Estimated by a model fitted to DFT

[ML-predicted HSE06] 2H-WSe2 (space group P63/mmc), Be on W's site next to Sc on W's site (remark: shallow levels aren't counted): ε(-2/-3) − E_V = 1.25 eV
[surrogate HSE06] tetragonal SrTiO3, nearest-neighbor pair of boron replacing a strontium atom and aluminum substituting for titanium: complex binding energy, Al_Ti(-1) + B_Sr(-1) → Al_Ti–B_Sr(-2) = 0.04 eV
[ML-estimated r2SCAN] ZnSe (space group F-43m), tungsten migration by the interstitial mechanism, zinc-blende, charge 0: migration barrier = 1.1 eV
[ML-HSE06] crystalline InGaZnO4, with Ga and Zn ordered in rows, nearest-neighbour pair of Li substituting for Zn and one Si atom in place of a host In atom (remark: shallow levels aren't counted): transition level above valence band (+2/+1) = 0.04 eV
[ML-HSE06] rock-salt MgO, Cu on the Mg sublattice immediately neighbouring substitutional Al on the Mg site: complex binding energy, Al_Mg(+1) + Cu_Mg(+1) → Al_Mg–Cu_Mg(+2) = -0.29 eV
[ML-estimated HSE06] LaAlO3, interstitial Fe atom in charge state 0, rhombohedral: activation energy for migration = 1.27 eV
[estimated HSE06] monoclinic HfO2 (space group P21/c), Mg_Hf substitution next to oxygen replacing a hafnium atom: neutral complex dissociation energy = 1.48 eV
[surrogate HSE06] 4H-SiC, complex of Cl in place of one C atom and a Cl_C substitution: charge-conserving binding energy for Cl_C(0) + Cl_C(0) → Cl_C–Cl_C(0) = 1.17 eV
[ML-HSE06] 2H-WS2 (space group P63/mmc), nearest-neighbour pair of interstitial N and a single Al atom replacing W (remark: shallow levels aren't counted): 0/-2 charge-state transition energy above the VBM = 0.47 eV
[estimated HSE06] α-GaN, Ta-on-Ga substitution directly beside Ca at a site normally held by Ga: binding energy for all-neutral constituents = 3.2 eV
[ML-predicted r2SCAN] Nb, diffusing F interstitials, bcc: migration energy = 0.76 eV
[surrogate HSE06] rutile TiO2, Cr_i interstitial paired with a nickel atom at an interstitial site: complex binding energy with E_F at the host's own trapped hole's level = -0.17 eV